Neural-network predictions (not first-principles results).

compound & space group & system & method & remark & result \\
\hline
Te-As-Se glass (35 at.% As and 13 at.% Se, balance Te) & - & - & an ML model of a learned potential & - & mass density ρm 5.24 g cm⁻³ \\
(Lu0.47Bi0.38La0.15)2O3 glass & - & - & ML-r²SCAN with HSE06's shift & a learned potential made the glass; this method failed a lab check & estimated optical band gap (Tauc) 3.40 eV \\
NaNbO3/AgTaO3 heterostructure, strained to SrTiO3 (001) & - & - & an ML model of a dielectric-dependent hybrid+SOC & this method failed a lab check & CBO (second layer − the first layer) 0.49 eV \\
bilayer V2Te3 & - & - & ML-r²SCAN+rVV10 & this method failed a lab check & interlayer separation energy 0.343 J/m2 \\
Ta15MoC8 & Cm, #8 & - & ML-r²SCAN & - & modulus of elasticity in shear 146 GPa \\
CuCa2(PO4)2 & P-1, #2 & - & ML-HSE06 & - & estimated bandgap 4.23 eV \\
Hg8Ga & P-1, #2 & - & ML-r²SCAN+rVV10 & - & formation enthalpy 0.03 eV atom⁻¹ \\
MnSc7V8O32 & P1, #1 & - & ML-HSE06 & - & estimated bandgap 2.75 eV \\
Sr4Sc2TaNbO12 & C2/c & - & ML-r²SCAN & - & εs 46.6 \\
KVPO4·H2O & Pmn21, #31 & - & ML-r²SCAN+U & - & formation enthalpy -2.14 eV atom⁻¹ \\
SnS(100)/Xe(111) interface & - & - & ML-r²SCAN+rVV10 & this method failed a lab check & work of interfacial separation 0.18 J/m2 \\
Fe5Ge2 & P21 & - & ML-r²SCAN & without LO-TO splitting & ω_max(Γ) 310 1/cm \\
RuP2(010)/NaLuS2(10-14) interface & - & - & ML-r²SCAN+rVV10 & this method failed a lab check & work of interfacial separation 0.60 J/m2 \\
C5H5BBrF4N & P-1, #2 & - & ML-r²SCAN+rVV10 & - & electron band mass 5.7 m0 \\
Hf-Nb-Al-O glass (cation ratio Hf:Nb:Al = 73:18:9) & - & - & ML-r²SCAN & a learned potential made the glass & zero-frequency dielectric constant 19.1 \\
La2Er2CuPd3 & Im-3m, #229 & - & ML-r²SCAN & - & formation enthalpy -0.64 eV atom⁻¹ \\
Hf2Zr2C3O & C2/m & - & ML-r²SCAN & - & modulus of elasticity in shear 172 GPa \\
SrRuF6 & R-3, #148 & - & ML-r²SCAN and HSE06 & - & high-frequency dielectric constant ε∞ 2.25 \\
Si28.8La10.1O37.9N23.2 glass & - & - & ML-r²SCAN & a learned potential made the glass & formation energy per atom -2.37 eV atom⁻¹ \\
Al-Sr-Si-O glass (cation ratio Al:Sr:Si = 66:24:10) & - & - & ML-r²SCAN & a learned potential made the glass & estimated bandgap energy with band tails included 4.06 eV \\
Ba0.5Ca0.5SnO3/BaZrO3 heterostructure, strained to SrSnO3 (001) & - & - & an ML model of a dielectric-dependent hybrid+SOC & this method failed a lab check & CBO (second layer − the first layer) 1.59 eV \\
Pm-3m TiIr3(111) on Pnma La2TiO5(001) & - & - & ML-r²SCAN+rVV10 with HSE06 band edges & this method failed a lab check & Schottky barrier to the conduction band 1.58 eV \\
Li4PdPoO6 & C2, #5 & - & ML-r²SCAN+U & - & mh 3.07 m0 \\
BaInSn4 & Immm, #71 & - & ML-r²SCAN & - & estimated bandgap 0.00 eV \\
Rb4Ca15In2Ni2 & C2/m, #12 & - & ML-r²SCAN & - & plasma energy 1.81 eV \\
ordered Mg0.5Zn0.5Te & Pmc21, #26 & Te diffusing interstitially, path: the easiest & ML-r²SCAN+rVV10 on a learned potential's paths & - & diffusion barrier 0.24 eV \\
glassy Fe-Co-B (19 at.% Co and 18 at.% B, balance Fe) & - & - & ML-r²SCAN & a learned potential made the glass & formation energy per atom 0.02 eV atom⁻¹ \\
Tl2LiBr3 & Pnma, #62 & - & ML-r²SCAN+rVV10 & - & modulus of elasticity in shear 7.6 GPa \\
Na13Ta3W2Se20 & P21/c, #14 & - & ML-DD-r²SCANH with spin-orbit coupling & - & estimated bandgap 2.28 eV \\
STO (SrTiO3) & P2/c, #13 & (111)-oriented surface, from the bulk band edges & ML-HSE06 & - & valence band maximum below the vacuum level 7.33 eV \\
K3La2YSe6 & C2/m, #12 & - & ML-HSE06 & - & estimated bandgap 2.98 eV \\
CaZrSc2Nb2O11 & I41/a, #88 & - & ML-r²SCANh & - & εs 38.6 \\